Estimates, from a fitted model

# ML-estimated band gap [eV]; ML-estimated formation energy [eV/atom]; ML-estimated Debye temperature [kelvin]; ML-estimated average volume per atom [Å³]
Er3NiGaS7 1.74 -1.70 295 19.82
Cs2Pt0.03Zr0.97Cl4Br2 3.58 -2.16 142 32.7
Rb2FeSe2 1.73 -1.06 161 32.0
Hg0.95Rb0.05F 2.62 -1.34 145 18.76
Zn0.79Cd0.21O 2.72 -1.68 372 12.77
Zn0.33Ni0.67O 3.46 -1.42 534 9.46
Ba2SrSeO6 3.80 -2.48 380 15.01
Hg11.7Sr0.3Ge17B8O58 3.61 -1.75 345 12.04